Properties predicted by machine learning for real and hypothetical materials:

[ML-r²SCAN+rVV10] a-Ge-Sn-W-Ga-O (cation ratio Ge:Sn:W:Ga = 32:28:22:18) (remark: a learned potential made the glass): volumetric mass density = 5.28 g/cc
[ML-r²SCAN+rVV10] a-In-Ga-Zn-Zr-O (cation ratio In:Ga:Zn:Zr = 69:17:9:5) (remark: a learned potential made the glass): volumetric mass density = 6.47 g/cc
[ML-r²SCAN+rVV10] a-Hf-W-La-O (cation ratio Hf:W:La = 51:44:5) (remark: a learned potential made the glass): volumetric mass density = 7.13 g/cc
[ML-r²SCAN+rVV10] a-Ge-Ti-Te-Nb-O (cation ratio Ge:Ti:Te:Nb = 41:37:14:8) (remark: a learned potential made the glass): volumetric mass density = 4.17 g/cc
[ML-r²SCAN+rVV10] a-Al₂₅.₆Zr₁₅O₄₁.₆N₁₇.₈ (remark: a learned potential made the glass): volumetric mass density = 4.18 g/cc
[ML-r²SCAN+rVV10] a-Al-P-Si-Zr-O (cation ratio Al:P:Si:Zr = 45:22:22:11) (remark: a learned potential made the glass): volumetric mass density = 2.91 g/cc
[ML-r²SCAN+rVV10] amorphous Si78Hf22 oxynitride with 40% N (remark: a learned potential made the glass): volumetric mass density = 4.23 g/cc
[ML-r²SCAN+rVV10] a-Ta-Si-B-O (cation ratio Ta:Si:B = 51:42:7) (remark: a learned potential made the glass): volumetric mass density = 5.00 g/cc
[ML-r²SCAN+rVV10] a-Hf-La-Si-Y-O (cation ratio Hf:La:Si:Y = 50:23:20:7) (remark: a learned potential made the glass): volumetric mass density = 7.03 g/cc
[ML-r²SCAN+rVV10] a-Hf-Lu-Al-O (cation ratio Hf:Lu:Al = 62:26:12) (remark: a learned potential made the glass): volumetric mass density = 8.85 g/cc
[ML-r²SCAN+rVV10] amorphous Al-doped Ta₂O₅ (22 cation % Al) (remark: a learned potential made the glass): volumetric mass density = 6.82 g/cc
[ML-r²SCAN+rVV10] amorphous Al96Ta4 oxide (remark: a learned potential made the glass): volumetric mass density = 3.50 g/cc